FeOsTe4 in P2/m was studied in ML-r2SCAN shifted to the HSE06 gap, where its predicted blueshift of the absorption onset from the bandgap equals 0.512 eV.

Within ML-r2SCAN+U shifted to the HSE06 gap, LaCrF6 in R-3 is found to have a predicted blueshift of the absorption onset from the bandgap of 0.251 eV.